ML-r2SCAN+rVV10 gives P6/mmm YGa2(0001) on Fm-3m Cu(110), fit 3 a ΔΦ (YGa2 relative to Cu) of -0.66 eV.
ML-r2SCAN+rVV10 predicts that PrHg(110) [Pm-3m] grown on YbIn(110) [Pm-3m] has a ΔΦ (PrHg relative to YbIn) of -0.29 eV.
ML-r2SCAN+rVV10 predicts that Fd-3m YRh2(111) on P63/mmc Ta4AlC3(0001), fit 2 has a ΔΦ (YRh2 relative to Ta4AlC3) of -1.24 eV.
ML-r2SCAN+rVV10 predicts that LaSb(100) [Fm-3m] grown on Ni2Si(100) [Pnma] has a ΔΦ (LaSb relative to Ni2Si) of -0.73 eV.
ML-r2SCAN+rVV10 gives VB2(10-11) [P6/mmm] grown on Ti3InN(100) [Pm-3m] a ΔΦ (VB2 relative to Ti3InN) of 1.03 eV.
ML-r2SCAN+rVV10 predicts that Na(110) [Im-3m] grown on Ta3B2(111) [P4/mbm], coincidence cell 2 has a ΔΦ (Na relative to Ta3B2) of -1.59 eV.
ML-r2SCAN+rVV10 predicts that ThNi2(10-11) [P6/mmm] grown on LaMg(111) [Pm-3m], coincidence cell 2 has a ΔΦ (ThNi2 relative to LaMg) of 0.75 eV.
ML-r2SCAN+rVV10 predicts that TiSi2(010) [Fddd] grown on Co(111) [Fm-3m], coincidence cell 2 has a ΔΦ (TiSi2 relative to Co) of -0.65 eV.
ML-r2SCAN+rVV10 gives TiSb2(110) [I4/mcm] grown on TmTl(110) [Pm-3m] a ΔΦ (TiSb2 relative to TmTl) of 0.86 eV.
ML-r2SCAN+rVV10 predicts that ZrW2(111) [Fd-3m] grown on Ti5Si3(10-10) [P6_3/mcm] has a ΔΦ (ZrW2 relative to Ti5Si3) of 1.08 eV.
ML-r2SCAN+rVV10 predicts that NbP(001) [I4_1md] grown on In(001) [I4/mmm] has a ΔΦ (NbP relative to In) of 0.14 eV.
ML-r2SCAN+rVV10 gives I4/mmm In(101) on P63/mmc Mg(0001), fit 4 a ΔΦ (In relative to Mg) of 0.11 eV.
ML-r2SCAN+rVV10 predicts that Ta2AlC(0001) [P6_3/mmc] grown on LuMg(111) [Pm-3m] has a ΔΦ (Ta2AlC relative to LuMg) of 1.85 eV.
ML-r2SCAN+rVV10 gives Ag(111) [Fm-3m] grown on PrMg2(100) [Fd-3m] a ΔΦ (Ag relative to PrMg2) of 1.29 eV.
ML-r2SCAN+rVV10 predicts that TaN(10-10) [P-62m] grown on LaPt2(10-12) [P6/mmm], coincidence cell 4 has a ΔΦ (TaN relative to LaPt2) of 0.17 eV.
ML-r2SCAN+rVV10 gives Co(110) [Fm-3m] grown on Zr3Al3C5(0001) [P6_3/mmc] a ΔΦ (Co relative to Zr3Al3C5) of 1.72 eV.